Within ML-DFT (r2SCAN), the sodium zinc gallium nitride NaZnGa₂N₃ (space group #55) is found to have an estimated Eg^dir of 1.35 eV. Within ML-r2SCAN + SOC, MoK₃O₃F₃ (space group #146) is found to have a spin-orbit-induced spin splitting in the valence band of 0.19 meV. C₁₇H₂₂I₂O₂ (space group #1) was studied in ML-hybrid DFT (HSE06), where its estimated Eg^dir equals 3.60 eV. the Y-In-Ni-Ag compound Y₅In₄Ni₃Ag₁₁ (space group #55) was studied in ML-DFT (r2SCAN), where its product of resistivity and electron mean free path along the least favourable axis equals 35.3 ×10⁻¹⁶ Ω m². Within ML-r2SCAN+rVV10, Cs(110) on top of ScGe(010) is found to have a ΔΦ (film relative to the substrate) of -0.93 eV. Within ML-DFT (r2SCAN), the nickel aluminum arsenide Ni₆AlAs (space group #123) is found to have a transport spin polarization Pt of 12 %. Within ML-DFT (r2SCAN), GdAl8Zn4Fe9Cu2 (space group Pmmm) is found to have a D(EF) of 0.429 per eV per atom. Within ML-r2SCAN+rVV10, BeAg₂SiSe₄ (space group #82) is found to have a vibrational free energy at 298 K of -25 meV/atom. Within ML-DFT (r2SCAN), SnVTlSrF₉ (space group #149) is found to have a minimum lattice thermal conductivity κ_min of 0.496 W/m-K. Within ML-r2SCAN+rVV10, K4ClBr3 (space group Cmmm) is found to have an energy offset between the first and second valence bands of 0.000 eV. C₁₀H₁₃N₂O₇Re (space group #2) was studied in ML-r2SCAN shifted to the HSE06 gap, where its n∞ equals 1.75. TiN(100) on top of ZnSiAs₂(100) was studied in ML-r2SCAN+rVV10, where its minimum interfacial distance equals 2.59 angstrom.